Output of a DFT surrogate for real and hypothetical materials:

* Li2ZnSi2O6 [C2221]: ML-r2SCAN maximum thickness-shear electromechanical coupling coefficient k² 1.5 %
* C₁₄H₂₈NiN₂O₁₂ [P1̄]: ML-r2SCAN+U+rVV10 ΘD 400 K
* Sr₅CaSe₆(010) surface [C2/m], from the bulk band edges: ML-HSE06 CBM depth below vacuum 2.04 eV
* Cs7AsTe2 [P21/m]: ML-r2SCAN+SOC r2SCAN band gap with spin-orbit coupling 0.90 eV
* CuYNaO3 [Cmcm]: ML-r2SCAN shifted to the HSE06 gap Abbe coefficient 14.6
* Ag₂SbF [R3m]: ML-r2SCAN SOC-corrected cohesive energy 2.88 eV atom⁻¹
* MgSe₂O₅ [Pbcn]: ML-r2SCAN ΘD 417 K
* MgZr₂N₃ [Pnma]: ML-r2SCAN Re(ε) at 633 nm -1.4